Approximate values: calculated results with some random noise added.

The approximate HSE06 + spin-orbit coupling functional places the valence-band edge of the first layer above that of the second layer for the In<sub>0.3125</sub>Al<sub>0.6875</sub>As<sub>0.9375</sub>P<sub>0.0625</sub>/InP heterojunction, strained to InP (001) at -0.03 eV.
The entry for the MgS<sub>0.1875</sub>Se<sub>0.5625</sub>Te<sub>0.25</sub>/Hg<sub>0.0625</sub>Cd<sub>0.625</sub>Mg<sub>0.3125</sub>Se heterojunction, strained to ZnTe (001) records the approximate HSE06 + spin-orbit coupling valence-band edge of the first layer above that of the second layer as about -0.05 eV.
Here the valence-band edge of the first layer above that of the second layer for the GaAsP (43.75% P)/InAlP (43.75% In) heterojunction, strained to AlAs<sub>0.5</sub>P<sub>0.5</sub> (110) is given by approximate HSE06 + spin-orbit coupling as about 0.5 eV.
As for the In<sub>0.25</sub>Al<sub>0.125</sub>Ga<sub>0.625</sub>As/AlGaAs (31.25% Al) heterojunction, strained to GaAs (001), the valence-band edge of the first layer above that of the second layer with approximate HSE06 + spin-orbit coupling comes out at 0.07 eV.
